Estimates for ideal, clean interfaces

LaSeF(10-10) on BiFeO3(11-20); surrogate r2SCAN+rVV10; ideal work of separation 0.83 J/m^2
Pt(111) on a CdF2(110) (fluorite structure) substrate; surrogate r2SCAN+rVV10 (remark: this method failed a lab check: a work of adhesion's change between two substrates); ideal work of separation 0.99 J/m^2
CuAu(101) on a TiAl-terminated Ti3AlN(001) (antiperovskite structure) substrate; surrogate r2SCAN+rVV10 (remark: this method has passed no lab check, and failed one on pairs that react); ideal work of separation 2.97 J/m^2
CuAu3(100) on Si(111); surrogate r2SCAN+rVV10 (remark: this method failed a lab check: work of separation); ideal work of separation 2.86 J/m^2
NdB3O6(10-1) on Pb2OClF(010); surrogate r2SCAN+rVV10; ideal work of separation 0.38 J/m^2
LaP(100) on YCuO2(11-22); surrogate r2SCAN+rVV10; ideal work of separation 1.63 J/m^2
MnS(100) on Li2PdO2(001); surrogate r2SCAN+rVV10; ideal work of separation 1.01 J/m^2
Ir4Si5(100) on LaAsTe(100); surrogate r2SCAN+rVV10 (remark: this method failed a lab check: work of separation); ideal work of separation 1.17 J/m^2